Estimates for ideal, clean interfaces

## P-4m2 AlInAs2(001) [zincblende (100)] on P-4m2 InGaAs2(001) [zincblende (100)]
estimated r2SCAN+rVV10 results
separation work: 1.1 J m⁻²

## film of NiS (11-20) on VB2 (10-12)
estimated r2SCAN+rVV10 results
separation work: 3.1 J m⁻²

## film of ZrSi2 (001) on TiN (100)
estimated r2SCAN+rVV10 results
separation work: 1.7 J m⁻²

## Fm-3m YP(100) on P63/mmc Hf(10-11)
estimated r2SCAN+rVV10 results
separation work: 2.4 J m⁻²

## film of Ba2BiSbO6 (10-11) on Ca2Pt3O8 (0001)
estimated r2SCAN+rVV10 results
separation work: 1.5 J m⁻²

## P4/mmm MnPt(110) on Pbam Ti9Se2(100)
estimated r2SCAN+rVV10 results
separation work: 4 J m⁻²

## P6/mmm TaB2(0001) on P63mc Ru7B3(11-20)
estimated r2SCAN+rVV10 results
separation work: 5.7 J m⁻²

## film of Co2FeAl (100) on GaSb (100)
estimated r2SCAN+rVV10 results
remark: this method failed a lab check: work of separation
separation work: 2.6 J m⁻²

## Pd (001)–BaSO4 (100) interface
estimated r2SCAN+rVV10 results
remark: this method failed a lab check: a work of adhesion's change between two substrates
ideal work of separation (W_sep): 0.6 J m⁻²

## film of CoB (110) on BaSnO3 (100)
estimated r2SCAN+rVV10 results
remark: this method failed a lab check: work of separation
separation work: 2.6 J m⁻²

## film of Sr2Nb5O9 (001) on CaH2 (001)
estimated r2SCAN+rVV10 results
remark: this method failed a lab check: work of separation
separation work: 1.2 J m⁻²

## film of PtSn (10-11) on BaMg2As2 (0001)
estimated r2SCAN+rVV10 results
remark: this method failed a lab check: work of separation
separation work: 1.8 J m⁻²

## film of Ga (001) on V6Si5 (110)
estimated r2SCAN+rVV10 results
separation work: 2.4 J m⁻²

## film of Ta3AlC2 (0001) on InTaO4 (110)
estimated r2SCAN+rVV10 results
remark: this method failed a lab check: work of separation
separation work: 2.7 J m⁻²

## Fm-3m NbC(100) on Fm-3m BaO(100)
estimated r2SCAN+rVV10 results
remark: this method failed a lab check: work of separation
separation work: 0.6 J m⁻²

## film of Mo (110) on TaBO4 (110)
estimated r2SCAN+rVV10 results
remark: this method failed a lab check: work of separation
separation work: 2.3 J m⁻²

## film of YSe (100) on TbTe (100)
estimated r2SCAN+rVV10 results
separation work: 0.6 J m⁻²

## film of KAlF4 (001) on SiO2 (100) (P41212)
estimated r2SCAN+rVV10 results
separation work: 0.5 J m⁻²

## film of Sc2C (0001) on LaOCl (001)
estimated r2SCAN+rVV10 results
remark: this method failed a lab check: work of separation
separation work: 0.9 J m⁻²

## Ta (110)–Ta-terminated ε-TaN-type TaN (0001) interface
estimated r2SCAN+rVV10 results
remark: this method has passed no lab check, and failed one on pairs that react
ideal work of separation (W_sep): 5.6 J m⁻²

## film of NbRu (101) on monoclinic MoTe2 (001)
estimated r2SCAN+rVV10 results
separation work: 1.8 J m⁻²

## La (111)–B-terminated YB2 (0001) interface
estimated r2SCAN+rVV10 results
remark: this method has passed no lab check, and failed one on pairs that react
ideal work of separation (W_sep): 4.7 J m⁻²

## film of PbI2 (0001) on BaTe3 (101)
estimated r2SCAN+rVV10 results
separation work: 0.2 J m⁻²

## film of Cu (111) on ScB2 (11-20)
estimated r2SCAN+rVV10 results
separation work: 3.5 J m⁻²

## R-3m AgScO2(01-12) on Fm-3m KBr(100)
estimated r2SCAN+rVV10 results
separation work: 0.4 J m⁻²

## I-42d SiO2(100) on R-3m SrZrN2(10-14)
estimated r2SCAN+rVV10 results
separation work: 1.8 J m⁻²

## V (110)–C54-type TiSi2 (001) interface
estimated r2SCAN+rVV10 results
remark: this method has passed no lab check, and failed one on pairs that react
ideal work of separation (W_sep): 4.9 J m⁻²

## film of KPrO2 (0001) on hexagonal ZnS (10-10) [4H polytype]
estimated r2SCAN+rVV10 results
separation work: 0.6 J m⁻²

## film of Ca (100) on AuZn (100)
estimated r2SCAN+rVV10 results
separation work: 2.6 J m⁻²

## film of TiN (100) on HgCdO2 (11-1)
estimated r2SCAN+rVV10 results
remark: this method failed a lab check: work of separation
separation work: 1.9 J m⁻²

## film of TiW (111) [bcc (111)] on PrB6 (111)
estimated r2SCAN+rVV10 results
separation work: 3.3 J m⁻²

## film of RbTbSe2 (10-14) on Ca2PI (10-14)
estimated r2SCAN+rVV10 results
separation work: 0.9 J m⁻²